Calculated results with some random noise added

formula; space group; case; method; remark; result
HfO2; Pca21; complex of Sc replacing a Hf atom and a Si_Hf substitution; approximate HSE06; -; distance of the -1/-2 level below the conduction band 1.05 eV
4H-SiC; -; Al substituting for Si paired with B in place of one C atom; approximate HSE06; -; depth of the +4/0 level below the CBM 2.71 eV
α-Al2O3; -; C_Al substitution beside C replacing an Al atom; approximate HSE06; C_Al–C_Al(-4) may not be converged; distance of the -2/-4 level below the conduction band 2.54 eV
wurtzite GaN; P63mc; nearest-neighbor pair of Ca on the Ga site and a B_Ga substitution; approximate HSE06; -; 0/-1 level below the conduction band minimum 2.29 eV
wurtzite AlN; P63mc; complex of Mg at a site normally held by Al and Ga on the Al sublattice at nearest-neighbour separation; approximate HSE06; -; 0/-1 level below the conduction band minimum 4.8 eV
HfZrO4; Pc; Mg_Hf-Ti_Hf pair, an ordered alloy; approximate HSE06; -; 0/-2 thermodynamic level below the CBM 4.12 eV